According to ML-DFT (r2SCAN), tetragonal CrPt<sub>6</sub>Sn [#123] has a Drude plasma energy ħΩ_p of 3.8 eV.

According to ML-DFT (r2SCAN), monoclinic Pt<sub>7</sub>Ag<sub>3</sub>Ga [#12] has a Drude plasma energy ħΩ_p of 3.8 eV.

According to ML-DFT (r2SCAN), orthorhombic Mn<sub>5</sub>Cr<sub>6</sub>GaCo<sub>9</sub>Mo<sub>3</sub> [#63] has a Drude plasma energy ħΩ_p of 2.0 eV.

At the ML-DFT (r2SCAN) level, orthorhombic AgCrTaS<sub>4</sub> [#74] shows a Drude plasma energy ħΩ_p of 2.2 eV.

According to ML-DFT (r2SCAN), cubic CaMgAgGa [#216] has a Drude plasma energy ħΩ_p of 6.0 eV.

At the ML-DFT (r2SCAN) level, In11S16 [P-4m2] shows a Drude plasma energy ħΩ_p of 2.0 eV.

According to ML-r2SCAN, from the Fermi surface, La2Ni9B [P6/mmm] has an average plasma frequency of 2.7 eV.

According to ML-DFT (r2SCAN), Ba3RuPd2 [Pnma] has a Drude plasma energy ħΩ_p of 1.4 eV.

At the ML-DFT (r2SCAN) level, tetragonal Ti<sub>4</sub>MoSi<sub>3</sub> [#140] shows a Drude plasma energy ħΩ_p of 2.3 eV.

At the ML-DFT (r2SCAN) level, the Y-Mn-Rh compound YMn₃Rh₂ [Cmmm] shows a Drude plasma energy ħΩ_p of 2.9 eV.

According to ML-DFT (r2SCAN), monoclinic YNi<sub>3</sub>Zn<sub>9</sub> [#12] has a Drude plasma energy ħΩ_p of 4.3 eV.

At the ML-DFT (r2SCAN) level, tetragonal CaMg<sub>8</sub>Ni<sub>4</sub> [#139] shows a Drude plasma energy ħΩ_p of 4.5 eV.

According to ML-DFT (r2SCAN), cubic Y<sub>12</sub>Ni<sub>6</sub>In [#204] has a Drude plasma energy ħΩ_p of 1.6 eV.

At the ML-DFT (r2SCAN) level, hexagonal Ti<sub>5</sub>Sn<sub>3</sub>Si [#193] shows a Drude plasma energy ħΩ_p of 2.5 eV.

At the ML-DFT (r2SCAN) level, hexagonal AgIn<sub>6</sub>Al<sub>2</sub> [#189] shows a Drude plasma energy ħΩ_p of 6.9 eV.

At the ML-DFT (r2SCAN) level, Sr4CoAg [I4/mcm] shows a Drude plasma energy ħΩ_p of 1.8 eV.